Estimates from a network trained on simulations for real and hypothetical materials (not calculations).

We ran ML-DFT-r2SCAN on La3Nb5Zn2Se12O7 (space group Cc) (remark: without LO-TO splitting) and found that its highest phonon wavenumber at q = 0 (without LO–TO splitting) is 763 cm⁻¹.